Pt3Sn(111) bonded to SrHfO3(001) was studied in ML-r2SCAN+rVV10 with HSE06 band edges, where its φ_Bn equals 2.73 eV.
Within ML-r2SCAN+rVV10 with HSE06 band edges, Pb(111) bonded to brookite-structured TiO2(110) is found to have a φ_Bn of 0.43 eV.
La(111) on LaPO4(001) (monazite structure) was studied in ML-r2SCAN+rVV10 with HSE06 band edges, where its φ_Bn equals 2.03 eV.
Within ML-r2SCAN+rVV10 with HSE06 band edges, Hf(0001) bonded to MgCO3(10−14) is found to have a φ_Bn of 2.07 eV.
CuZn(110) bonded to ZrO2-terminated BaZrO3(001) was studied in ML-r2SCAN+rVV10 with HSE06 band edges, where its φ_Bn equals 1.75 eV.
Within ML-r2SCAN+rVV10 with HSE06 band edges, Au(111) bonded to Li3PO4(010) is found to have a φ_Bn of 5.16 eV.
Within ML-r2SCAN+rVV10 with HSE06 band edges, Be(0001) bonded to Y2SiO5(001) is found to have a φ_Bn of 3.28 eV.
Within ML-r2SCAN+rVV10 with HSE06 band edges, Sb(0001) bonded to MgSiN2(010) is found to have a φ_Bn of 3.18 eV.